These calculated values have been blurred a little, so none is exact

InGaZnO4 [P2/m], substitutional Mg on the Zn site neighboring an In-site vacancy, an ordered alloy | approximate HSE06 (remark: Mg_Zn–v_In(-3) can rearrange into a lower defect; Mg_Zn–v_In can rearrange into a lower defect) | pair binding energy (isolated defects minus complex) for EF at the CBM: 0.02 eV
monoclinic HfO2 [P21/c], substitutional Sc on the Hf site neighboring substitutional Sc on the Hf site | approximate HSE06 | pair binding energy (isolated defects minus complex) for neutral pair from neutral constituents: 1.36 eV
GaN, substitutional Sn on the Ga site neighboring a Ga-site vacancy | approximate HSE06 | pair binding energy (isolated defects minus complex) for (Sn_Ga-V_Ga)[0] formed from Sn_Ga[+1] + V_Ga[−1]: 0.61 eV
ZrO2 [P21/c], N migration by the interstitial mechanism, monoclinic, charge +3 | approximate r2SCAN | barrier to migration along the (1 0 0) plane: 1.75 eV
θ-Al2O3, substitutional F on the O site neighboring an O-site vacancy | approximate HSE06 | (+1/0) defect level above the top of the valence band: 5.32 eV
4H-SiC [P63mc], Al on Si's site next to B on Si's site | approximate HSE06 | (0/−1) defect level above the top of the valence band: 0.46 eV
hexagonal La2O3 [P-3m1], N on O's site next to a vacancy of La | approximate HSE06 (remark: the host may rearrange around N_O–v_La(0)) | pair binding energy (isolated defects minus complex) for EF at midgap: -0.02 eV
low quartz (SiO2), H interstitial neighboring the H interstitial | approximate HSE06 (remark: the host may rearrange around H_i–H_i(-2)) | (0/−2) defect level above the top of the valence band: 7.2 eV
2H-WSe2 [P63/mmc], substitutional P on the Se site neighboring a W-site vacancy | approximate HSE06 (remark: P_Se–v_W(+1) can rearrange into a lower defect; P_Se–v_W(0) can rearrange into a lower defect; P_Se–v_W can rearrange into a lower defect) | (+1/0) defect level above the top of the valence band: 0.21 eV
wurtzite BeO, substitutional F on the O site neighboring a Be-site vacancy | approximate HSE06 | pair binding energy (isolated defects minus complex) for neutral pair from neutral constituents: 8.4 eV
monoclinic Ga2O3, substitutional C on the O site neighboring an O-site vacancy | approximate HSE06 | pair binding energy (isolated defects minus complex) for neutral pair from neutral constituents: 0.28 eV
HfZrO4 [Pc], substitutional Si on the Hf site neighboring substitutional Ta on the Hf site, an ordered alloy | approximate HSE06 | pair binding energy (isolated defects minus complex) for (Si_Hf-Ta_Hf)[+1] formed from Si_Hf[0] + Ta_Hf[+1]: 0.15 eV